{"compound": "FeSnF6", "space_group": "P-1", "method": "ML-r2SCAN+U+rVV10", "vibrational free energy F_vib at T = 298 K [meV per atom]": 14}
{"compound": "cubic Ru4PaAs12", "space_group": "Im-3, no. 204", "method": "ML-r2SCAN", "vibrational free energy F_vib at T = 298 K [meV per atom]": -12}
{"compound": "monoclinic Ag2As2S", "space_group": "C2/m, no. 12", "method": "ML-r2SCAN+rVV10", "vibrational free energy F_vib at T = 298 K [meV per atom]": -46}
{"compound": "triclinic Al2ZnSrS5", "space_group": "P-1, no. 2", "method": "ML-r2SCAN", "vibrational free energy F_vib at T = 298 K [meV per atom]": 0}
{"compound": "Ge3As4", "space_group": "R-3m", "method": "ML-r2SCAN+rVV10", "vibrational free energy F_vib at T = 298 K [meV per atom]": -29}
{"compound": "CsNaHfTe3", "space_group": "C2/c", "method": "ML-r2SCAN+rVV10", "vibrational free energy F_vib at T = 298 K [meV per atom]": -72}
{"compound": "trigonal Sr7NiB6O18", "space_group": "P3, no. 143", "method": "ML-r2SCAN", "vibrational free energy F_vib at T = 298 K [meV per atom]": 58}
{"compound": "Sb2S3", "space_group": "C2/m", "method": "ML-r2SCAN+rVV10", "vibrational free energy F_vib at T = 298 K [meV per atom]": -28}
{"compound": "monoclinic AgScCaSe3", "space_group": "P2_1/m, no. 11", "method": "ML-r2SCAN+rVV10", "vibrational free energy F_vib at T = 298 K [meV per atom]": -38}
{"compound": "tetragonal Rb2CO2", "space_group": "I4/mmm, no. 139", "method": "ML-r2SCAN+U", "vibrational free energy F_vib at T = 298 K [meV per atom]": 0}
{"compound": "orthorhombic GeRu", "space_group": "Pnma, no. 62", "method": "ML-r2SCAN", "vibrational free energy F_vib at T = 298 K [meV per atom]": -13}
{"compound": "triclinic NS2F2", "space_group": "P-1, no. 2", "method": "ML-r2SCAN+rVV10", "vibrational free energy F_vib at T = 298 K [meV per atom]": 29}